# Neural-network predictions for real and hypothetical materials (not first-principles results)

We ran ML-r2SCAN + spin-orbit coupling on orthorhombic Ac2ScTaO7 [Imma] and found that its r²SCAN bandgap including SOC is 3.9 eV. We ran ML-r2SCAN+U on triclinic CaTi4O8 [P-1] and found that its modulus of elasticity in tension is 131 GPa. When tetragonal Ag2CdSiTe4 [I-4] is calculated with ML-r2SCAN+rVV10, the average phonon frequency is 125 cm^-1. When BCoF6 [Pna21] is calculated with ML-r²SCAN, the predicted Eg (direct) is 1.7 eV.